Calculated results with some random noise added

Within approximate HSE06, the Mg_Hf-Ti_Hf complex in monoclinic HfO2 (remark: Mg_Hf–Ti_Hf(-4) may not be converged) is found to have a fixed-charge binding energy for Mg_Hf(-2) + Ti_Hf(-2) → Mg_Hf–Ti_Hf(-4) of -0.46 eV.
Within approximate HSE06, the nearest-neighbour configuration of Ga on the Si sublattice and substitutional P on the Si site in 4H-SiC (P63mc) is found to have a binding energy with the Fermi level at the conduction band's bottom of 0.96 eV.